Neural-network predictions (not simulated directly).

We ran ML-r²SCAN+rVV10 on Ba2Na3SrP3 (space group P21/c) (at 300 K) and found that its k_L (no isotope scattering) is 1.52 W m-1 K-1.